These notes report only estimates from a machine-learned model of what the named methods would give, not calculations or measurements. Some random noise has been added.

Applied to substitutional Ga at the interface of Si(001) with an overlayer of Ba (remark: an idealized interface), ML-predicted r2SCAN gives the dopant segregation energy (best interface site relative to the semiconductor interior, negative if the interface is preferred) as -1.1 eV.
At the ML-predicted r2SCAN level, the segregation energy (negative when the best interface site is more stable than a site inside the semiconductor) for an interface between HfRh3 and Si(110) containing the P_Si substitutional defect (remark: an idealized interface) is -2.4 eV.
Within ML-predicted HSE06, the attachment energy (one extra neutral interstitial joining a neutral cluster, positive if bound) for the defect in germanium made by adding the H interstitial to a vacant site bordered by four N in substitutional positions comes to 2.5 eV.
Modelling SiGe, ordered as zinc blende (the real alloy is random) containing a single Na interstitial and one Mg atom in place of a host Si atom as nearest neighbours with ML-predicted HSE06, one finds that the pair stabilization energy (energy saved by combining two neutral defects into a neutral complex) is about 1.7 eV.
Result for the nearest-neighbour configuration of W at an interstitial site and a single Cu interstitial in Cu2O (Pn-3m), ML-predicted HSE06 level, pair binding energy (energy of the isolated neutral defects minus that of the neutral pair): about 1.4 eV.
In the ML-predicted r2SCAN description of the Ir2Si/Ge(111) heterointerface hosting the Sn-on-Ge substitution (remark: an idealized interface), the segregation energy (negative when the best interface site is more stable than a site inside the semiconductor) is about -1.01 eV.
For reference, the ML-predicted HSE06 interstitial trapping energy for an extra C atom between lattice sites held at a vacancy decorated with two C on adjacent substitutional sites in Ge (Fd-3m) (remark: all defects neutral) is 5.3 eV.
Based on ML-predicted r2SCAN+rVV10, the relaxed separation work for Mg(0001) deposited over a sheet density of 6.4e14 F atoms per cm² on LiF(110) (rock salt structure) (remark: this method failed a lab check: a work of adhesion's change between two substrates) is estimated at 0.8 J/m².
Checked the ML-predicted HSE06 binding energy (neutral pair relative to its separate neutral parts, positive if bound) for a defect pair in SiGe, ordered as zinc blende (the real alloy is random) with Li on the Si sublattice next to F substituting for Si and got about 1.68 eV.
Evaluating the solute segregation energy (energy with the dopant at its preferred interface site less that with it in the semiconductor) for interstitial Cl at the buried interface of MoSi2 (MoSi2 type)-covered Ge(001) (remark: an idealized interface) with ML-predicted r2SCAN gives about -2.7 eV.
Evaluating the relaxed interfacial work of separation for the Fe(110)/NiGe(210) (MnP structure) interface after the addition of 8.0 C atoms per square nanometre (remark: this method has passed no lab check, and failed one on pairs that react) with ML-predicted r2SCAN+rVV10 gives 2.1 J/m2.
For the In(101)/Si2N2O(010) (sinoite structure) stack with 3.5 atoms of C per square nanometre between the layers (remark: not checked against measurements), we find the ML-predicted r2SCAN relaxed film-substrate work of separation to be 0.97 J/m2.
